Predictions of a model fitted to DFT for real and hypothetical materials

MgTaNiW₂ intermetallic in Pm3̄m by ML-r2SCAN → vibrational free energy (200 K) 10.8 meV/atom
magnesium platinum germanide Mg₂Pt₃Ge in P6₃/mmc by ML-r2SCAN → vibrational free energy (200 K) 1.5 meV/atom